compound & symmetry & case & functional & remark & result \\
\hline
CaCd$_{2}$As$_{2}$ & P$\bar{3}$m1 & antisite cadmium on the calcium sublattice & ML-r²SCAN with HSE06 band edges & further charges may be stable & (-1/0) acceptor level above the valence band 1.1 eV \\
Se$_{78}$Ge$_{22}$ glass & - & - & ML-r²SCAN+D3 & a learned potential made the glass & ΔE$_{f}$ -0.1 eV atom⁻¹ \\
Te$_{3}$As$_{3}$Pd$_{10}$ & P6$_{3}$/mmc & - & ML-HSE06 & - & predicted bandgap energy 0.0 eV \\
Hf$_{2}$Cu$_{3}$Ga$_{4}$ & Cmce & Cu–Ga antisite pair, charge: 0 & ML-r2SCAN & - & swap energy ΔE$_{swap}$ for two nearby atoms 0.3 eV \\
ZrCaO$_{4}$ & P2/c & - & ML-HSE06 & - & ε$_{inf}$ 3.7 \\
Ba$_{7}$Th$_{3}$Sn$_{3}$SbSe$_{8}$ & P4/nmm & - & ML-r²SCAN+rVV10 & - & modulus of rigidity (G) 27 GPa \\
Pd$_{3}$Sn & Pnma & neutral palladium vacancy, μ_Pd at the Pd-rich limit & ML-r2SCAN & - & E$_{f}$ 1.1 eV \\
ZrGe/InAlP$_{2}$(001) interface & - & - & ML-r2SCAN & - & specific interface energy γ$_{i}$ 0.2 J m-2 \\